1. CrRbTe₂ [R3̄m, No. 166]: ML-r2SCAN shifted to the HSE06 gap long-wavelength Δn 0.46
2. AuNbPdZn [F4̄3m, No. 216]: ML-DFT (r2SCAN) cohesive energy E_c including the spin-orbit interaction 4.09 eV per atom
3. Ca₂In₄MgSn₃ [P4̄m2, No. 115]: ML-DFT (r2SCAN) interband imaginary permittivity ε″ at 1.25 eV 31.8
4. AgBi5Se8 [F-43m]: ML-r2SCAN+rVV10 and r2SCAN maximum longitudinal piezoelectric coefficient d_33* 2.5 pC/N
5. Al₂Ge₂S₇ [Imm2, No. 44]: ML-r2SCAN+rVV10 shifted to the HSE06 gap double refraction for 589 nm light 0.085
6. Ge₂IrLa [Cmcm, No. 63]: ML-DFT (r2SCAN) imaginary relative permittivity (2nk) at 633 nm 13.8
7. N₁₄SrZr [P4/mmm, No. 123]: ML-DFT (r2SCAN) mean atomic volume 15.5 Å³ per atom
8. Ba₃Ga₆Ge₄Zn₂ [P4mm, No. 99]: ML-DFT (r2SCAN) reflectance (λ = 633 nm) 56.9 %
9. Ba2Cd6Cu4Se9S3 [Pnma], at 300 K: ML-r2SCAN+rVV10 lattice thermal conductivity along the c axis 0.67 W/(m K)
10. BiS₄V [C2/m, No. 12]: ML-r2SCAN shifted to the HSE06 gap RI at 589 nm 3.66
11. Au₆Ca₂Ge₃ [P6̄2m, No. 189]: ML-DFT (r2SCAN) interband imaginary permittivity ε″ at 1.5 eV 22.6
12. Sc3Zn9Co2Cu [I4/mmm]: ML-DFT (r2SCAN) fraction of daylight transmitted by a 10-nm-thick film 25.2 %
13. Ra(AsF6)F [P-1], at 300 K: ML-DFT (r2SCAN) κ_lat 0.74 W/(m K)
14. BaCrO₃ [P2₁/m, No. 11]: ML-DFT (r2SCAN) mean-field critical temperature 285 K
15. SSc₃Zn [Pm3̄m, No. 221]: ML-DFT (r2SCAN) reflectance (λ = 550 nm) 51.1 %
16. AsPd₃Sb₈ [R3̄, No. 148]: ML-r2SCAN+rVV10 interband imaginary permittivity ε″ at 3 eV 19.2
17. B₀.₄₂Si₀.₃₃Ca₀.₁₈Y₀.₀₇O₁.₅₇₅ glass: ML-r2SCAN with HSE06's shift (remark: a learned potential made the glass; this method failed a lab check) refractive index at a wavelength of 633 nm 1.581
18. Mg₂Rh₃Si₃Ti [P2/c, No. 13]: ML-DFT (r2SCAN) DOS at E_F 0.381 per eV per atom
19. F₉KMgNiRa₂ [Fmm2, No. 42]: ML-r2SCAN+U shifted to the HSE06 gap predicted blueshift of the absorption onset from the bandgap 0.324 eV
20. CaGeOSe₂ [P2₁2₁2₁, No. 19]: ML-DFT (r2SCAN) magnitude of d_h 0.18 pC/N
21. AlBa₂O₆Sc [Fm3̄m, No. 225]: ML-DFT (r2SCAN) DOS at E_F 0.535 per eV per atom
22. Pt₂SnY [P2₁/m, No. 11]: ML-DFT (r2SCAN) unscreened free-carrier plasma energy ħω_p 4.38 eV
23. SiTe₃Ti [P6̄2m, No. 189]: ML-HSE06 with spin–orbit coupling hole DOS mass m_dh 1.90 m_e
24. LiTiRhO4 [Imma]: ML-DFT (r2SCAN) max. phononic bandgap width 0 cm-1
25. CsP [Cmmm, No. 65]: ML-DFT (r2SCAN) Θ_D from the first moment of the phonon DOS 267 K
26. MgSe₈Zn₇ [F4̄3m, No. 216]: ML-DFT (r2SCAN) magnitude of d_h 0.03 pC/N
27. Ba2Y2Sc10In3Ga3 [R3m]: ML-DFT (r2SCAN) reflectance (λ = 450 nm) 47.4 %
28. AlCs₃O₆P₂ [P3̄m1, No. 164]: ML-r2SCAN with spin–orbit coupling valence-band spin-splitting constant 0.0000 eV Å
29. Sc2MgSnO [P4/mmm]: ML-DFT (r2SCAN) reflectance at the dip minimum 36.5 %
30. Ti6AlSbP3 [Pmmm]: ML-DFT (r2SCAN) modulus of elasticity in tension 179 GPa
31. Th₂Zr [I4/mmm, No. 139], (001) surface, from the bulk band edges: ML-DFT (r2SCAN) CBM depth below vacuum 2.88 eV
32. La2AgGa [P4/mmm]: ML-DFT (r2SCAN) elastic stiffness constant C11 75 GPa